Machine-learning estimates, not calculations

[ML-estimated HSE06] theta-Al2O3 (C2/m), Mg-Li pair (Mg(Al)–Li(i)): pairing energy for neutral defects (positive = bound) = 6.73 eV
[ML-HSE06] Ge, Cu-Mn pair (Cu(Ge)–Mn(i)): pairing energy for neutral defects (positive = bound) = 2.09 eV
[ML-predicted HSE06] zinc-blende SiGe (F-43m), B on Ge's site next to interstitial C, an ordered alloy: pairing energy for E_F at midgap (positive = bound) = 0.95 eV
[ML-predicted HSE06] monoclinic HfO2 (P21/c), Mn on Hf's site next to O on Hf's site: pairing energy for Fermi level at the host's own trapped hole's level (positive = bound) = -0.24 eV
[estimated HSE06] 2H-MoS2, Ca-O pair (Ca(Mo)–O(S)): pairing energy for Ca(Mo) (q = -1) + O(S) (q = 0) → (Ca(Mo)–O(S)) (q = -1) (positive = bound) = 0.93 eV
[surrogate HSE06] zinc-blende InP (F-43m), C on In's site next to Sn on In's site: pairing energy for C(In) (q = +1) + Sn(In) (q = +1) → (C(In)–Sn(In)) (q = +2) (positive = bound) = -0.2 eV
[ML-HSE06] HfSiO4 (I41/amd), Al-Re pair (Al(Si)–Re(Si)): pairing energy for Al(Si) (q = -1) + Re(Si) (q = 0) → (Al(Si)–Re(Si)) (q = -1) (positive = bound) = 0.02 eV
[estimated HSE06] diamond cubic Si (Fd-3m), Pd on Si's site next to interstitial Mn: pairing energy for neutral defects (positive = bound) = 1.56 eV
[surrogate HSE06] HfZrO4 (Pc), Ca-Hf pair (Ca(Zr)–Hf(i)), an ordered alloy: pairing energy for neutral defects (positive = bound) = 7.84 eV
[ML-HSE06] monoclinic ZrO2, Li-Mo pair (Li(Zr)–Mo(Zr)): pairing energy for E_F at the CBM (positive = bound) = -0.43 eV
[surrogate HSE06] romarchite (SnO), Al-K pair (Al(Sn)–K(Sn)): pairing energy for neutral defects (positive = bound) = 0.8 eV
[ML-HSE06] InGaZnO4 (P2/m), W-Cr pair (W(In)–Cr(i)), an ordered alloy: pairing energy for W(In) (q = +2) + Cr(i) (q = +1) → (W(In)–Cr(i)) (q = +3) (positive = bound) = 0.01 eV
[ML-predicted HSE06] cubic Sc2O3 (Ia-3, #206), defect pair of substitutional F on the O site and substitutional Na on the Sc site: pairing energy for E_F at midgap (positive = bound) = 1 eV
[ML-predicted HSE06] α-quartz GeO2 (P3121), Fe on Ge's site next to W on Ge's site: pairing energy for neutral defects (positive = bound) = 1.72 eV
[ML-estimated HSE06] c-BN, F-Mg pair (F(N)–Mg(B)): pairing energy for neutral defects (positive = bound) = 5.91 eV
[surrogate HSE06] bixbyite In2O3, S-Sn pair (S(O)–Sn(In)): pairing energy for neutral defects (positive = bound) = -0.02 eV
[ML-estimated HSE06] rhombohedral LaAlO3, Mg-Mn pair (Mg(Al)–Mn(Al)): pairing energy for Mg(Al) (q = -1) + Mn(Al) (q = -1) → (Mg(Al)–Mn(Al)) (q = -2) (positive = bound) = -0.11 eV
[ML-predicted HSE06] ZrSiO4 (I41/amd), vacancy of Zr next to interstitial Li: pairing energy for E_F at midgap (positive = bound) = 3.63 eV
[ML-HSE06] AlN, Fe-Sn pair (Fe(Al)–Sn(Al)): pairing energy for E_F at the CBM (positive = bound) = -0.11 eV
[estimated HSE06] GaN, P-S pair (P(Ga)–S(N)): pairing energy for E_F at the VBM (positive = bound) = -1.3 eV
[ML-estimated HSE06] ZnO, Zn-Zn pair (Zn(i)–Zn(i)): pairing energy for E_F at the CBM (positive = bound) = -0.53 eV
[ML-HSE06] alpha-quartz SiO2 (P3221), interstitial K next to interstitial Na: pairing energy for E_F at the CBM (positive = bound) = -0.07 eV
[estimated HSE06] GaAs, Hf-Be pair (Hf(Ga)–Be(i)): pairing energy for E_F at the CBM (positive = bound) = 0.38 eV
[surrogate HSE06] C (Fd-3m), Si on C's site next to interstitial C: pairing energy for Si(C) (q = 0) + C(i) (q = -2) → (Si(C)–C(i)) (q = -2) (positive = bound) = 2.79 eV
[estimated HSE06] CuAu-type InGaAs2, Mo-Li pair (Mo(In)–Li(i)), an ordered alloy: pairing energy for Mo(In) (q = +1) + Li(i) (q = +1) → (Mo(In)–Li(i)) (q = +2) (positive = bound) = -0.26 eV
[ML-HSE06] beta-Si3N4 (P63/m), Ag on Si's site next to interstitial K: pairing energy for Ag(Si) (q = -1) + K(i) (q = +1) → (Ag(Si)–K(i)) (q = 0) (positive = bound) = 1.33 eV
[ML-estimated HSE06] rutile SnO2 (P42/mnm), Sr-Cr pair (Sr(Sn)–Cr(i)): pairing energy for Sr(Sn) (q = -2) + Cr(i) (q = +2) → (Sr(Sn)–Cr(i)) (q = 0) (positive = bound) = 2.36 eV
[surrogate HSE06] monoclinic Ga2O3, Be-Ni pair (Be(Ga)–Ni(i)): pairing energy for E_F at the CBM (positive = bound) = 0.58 eV
[ML-predicted HSE06] 4H-SiC, P-Be pair (P(C)–Be(i)): pairing energy for P(C) (q = +1) + Be(i) (q = +2) → (P(C)–Be(i)) (q = +3) (positive = bound) = -0.86 eV
[ML-HSE06] hexagonal La2O3, In-Ta pair (In(La)–Ta(La)): pairing energy for In(La) (q = 0) + Ta(La) (q = 0) → (In(La)–Ta(La)) (q = 0) (positive = bound) = 0.37 eV
[ML-estimated HSE06] 2H-WSe2, N-F pair (N(Se)–F(i)): pairing energy for N(Se) (q = -1) + F(i) (q = -1) → (N(Se)–F(i)) (q = -2) (positive = bound) = -0.21 eV
[surrogate HSE06] CdTe, In-O pair (In(Cd)–O(Te)): pairing energy for E_F at the VBM (positive = bound) = 0.08 eV